Estimates, from a fitted model

# ML-estimated highest phonon frequency [cm⁻¹]; ML-estimated mean atomic volume [Å³/atom]; ML-estimated formation enthalpy per atom [eV atom⁻¹]; ML-estimated Debye temperature [K]
Li2PdC2 = 1950 13.61 -0.10 347
Y2ZnS4 thiospinel = 353 23.4 -2.0 314
TbOF = 495 13.45 -4.2 405
AuSeO = 563 18.38 -0.20 166
MgV2SiO8 = 1111 12.34 -2.7 549
ZrCuC2 = 965 11.55 -0.33 540
Sm2ZnO4 = 635 14.69 -3.2 379
CsYSe2 = 194 32.1 -2.0 218